Within ML-HSE06 on a learned potential's paths, vacancy-mediated calcium self-diffusion in Ca₃SnGe₂(BO₃)₆ [P-1, #2] (ion charge: -1, path: the easiest) is found to have a migration barrier of 2.08 eV.
A neutral O vacancy in Sr10Ti2V6O29 [P63] (O-rich) was studied in ML-r2SCAN, where its defect formation energy equals 4.07 eV.
Within ML-r²SCAN+rVV10 with HSE06 band edges, the Ti₃C₂Cl₂–1L ZrS₂ interface (remark: this method failed a lab check) is found to have an electron barrier of 0.25 eV.
Within an ML model of the study of adsorption in HSE06+D4 (starting from r²SCAN's structures), NaCoSnO₄(010) surface [Pmc2₁, #26] is found to have an adsorption energy of OH by HSE06+D4 of 1.16 eV.